These calculated values have been blurred a little, so none is exact

approximate HSE06 hybrid DFT run on α-Al2O3 in R-3c, Hf-Zr pair (Hf_Al–Zr_Al) finished: acceptor ionization energy (0/-) = 6.73 eV
approximate HSE06 hybrid DFT run on zinc blende SiC, Si vacancy (V_Si) (remark: v_Si can rearrange into a lower defect) finished: acceptor ionization energy (0/-) = 2.02 eV